{"formula": "CsBF4", "sg": "Pnma", "xc": "ML-r2SCAN", "ion-clamped dielectric constant (r²SCAN)": 1.90}
{"formula": "rhombohedral BaPt3(01-15) surface", "sg": "#166", "xc": "ML-r2SCAN", "work function [eV]": 3.39}